- SnSe (010) [Cmcm] covered by tetragonal BaZrN₂ (001): ML-r²SCAN+rVV10 with HSE06 band edges barrier height for holes going from BaZrN₂ to SnSe -0.14 eV
- Zr₄CN₃ [No. 221]: ML-r²SCAN formation energy -1.75 eV per atom
- Rb2CeAg2S4 [C2/m]: ML-r²SCAN+rVV10 hole effective mass mh* 1.41 m0
- Fe₂IrPt₈ [No. 12], (0 0 1)-oriented surface: ML-RPBE energy of adsorption of CO (GGA-RPBE) -1.40 eV